Approximate values from a learned model for known or invented materials.

Calculations on HfAg5F (space group No. 2) with ML-r²SCAN yield a lightness (L*) of 80.4.
With ML-r²SCAN, we obtain for IrSc5 (space group No. 140) a lightness (L*) of 73.2.
Calculations on Nb10Rh2W (space group No. 12) with ML-r²SCAN yield a lightness (L*) of 85.5.
With ML-r²SCAN, we obtain for Ti4Nb3Ga (space group No. 123) a lightness (L*) of 79.3.
With ML-r²SCAN+rVV10, we obtain for Ca6MgTa4Bi2P10 (space group No. 1) a lightness (L*) of 67.3.
Calculations on Ti5Hf3N8 (space group No. 166) with ML-r²SCAN yield a lightness (L*) of 91.6.
Calculations on BaAgZn (space group P63/mmc) with ML-r²SCAN yield a lightness (L*) of 85.4.
With ML-r²SCAN+rVV10, we obtain for Mn2HfSe6 (space group No. 164) a lightness (L*) of 67.6.
Calculations on Ti2SiIr3 (space group No. 115) with ML-r²SCAN yield a lightness (L*) of 78.0.
With ML-r²SCAN, we obtain for cobalt diantimonide (CoSb2) (space group No. 58) a lightness (L*) of 77.7.
Calculations on BaNi4Bi2 (space group No. 166) with ML-r²SCAN yield a lightness (L*) of 71.8.
Calculations on Ti6Mn2Cr2CuRu (space group No. 156) with ML-r²SCAN yield a lightness (L*) of 78.1.
With ML-r²SCAN+rVV10, we obtain for La4NiSb5 (space group No. 1) a lightness (L*) of 70.2.
Calculations on Ti3TaC2 (space group No. 166) with ML-r²SCAN yield a lightness (L*) of 74.4.
With ML-r²SCAN, we obtain for Sr2Au6Zn (space group No. 164) a lightness (L*) of 85.8.
With ML-r²SCAN, we obtain for Ta4IrSi (space group No. 97) a lightness (L*) of 78.1.